# Properties predicted by machine learning

β-Al0.75In0.5Ga0.75O3/β-Al0.5Ga1.5O3 on β-Al0.75Ga1.25O3(−201)
functional: an ML model of a dielectric-dependent hybrid+SOC
remark: this method failed a lab check
valence band offset of β-Al0.75In0.5Ga0.75O3 with respect to β-Al0.5Ga1.5O3: 0.40 eV

amorphous Si–Sc–Ta–O–N (26.8 at.% Si, 6.6 at.% Sc, 3.3 at.% Ta, 46.2 at.% O and 17.1 at.% N)
functional: ML-r²SCAN
remark: a learned potential made the glass
estimated electronic gap counting tail states: 3.02 eV